Neural-network predictions for materials that may not exist (not first-principles results)

| Formula | Symmetry | Functional | Result |
|---|---|---|---|
| Ti5V15W8C28 | Amm2 | ML-r²SCAN | minimum Drude plasma frequency over polarization directions 2.51 eV |
| ordered K0.8Li1.2Cr2TeS6(010) | Cc | ML-r²SCAN | tensile surface stress τ averaged over in-plane directions 0.10 N/m |
| Sc4Si2Sb9Pd9 | Pm-3m | ML-r²SCAN | spectral reflectance R(λ) at 450 nm 53.9 % |
| Mg5In2FeRh7 | P1 | ML-r²SCAN | imaginary dielectric function ε2 (interband only) at 1.5 eV 24.7 |
| Ta6NiCu5 | Cmmm | ML-r²SCAN | spectral reflectance R(λ) at 650 nm 61.1 % |
| As4SnSe7 | Pmn21 | ML-r2SCAN+rVV10 | transverse elastic wave velocity vt 1.68 km/s |
| KAgPoI6 | Fm-3m | ML-r2SCAN + SOC | band gap Eg including spin-orbit coupling (r2SCAN) 0.95 eV |
| TaS2(0001) on β-W(111) | - | ML-r2SCAN+rVV10 | work function of TaS2 minus that of W 1.74 eV |
| Ag2InSn | P63/mmc | ML-r²SCAN | E_coh 2.79 eV atom⁻¹ |
| Zr14Nb2Fe7Co | Cm | ML-r²SCAN | energy of the lowest non-ferromagnetic order relative to the ferromagnetic state -11 meV per magnetic atom |
| Co27PtRh5 | I-43m | ML-GGA-PBEsol | magnitude of the spin polarization at the Fermi level 66.8 % |
| SrRhSb | Pnma | ML-r2SCAN+rVV10 | product of resistivity and mean free path 20.5 ×10⁻¹⁶ Ω m² |